Estimated by a model fitted to DFT

When Li on Si's site next to Sn on Si's site in Si2N2O (space group Cmc21) is calculated with ML-HSE06 (remark: shallow levels aren't counted), the charge-state transition level (+1/0) referenced to the VBM is 0.68 eV.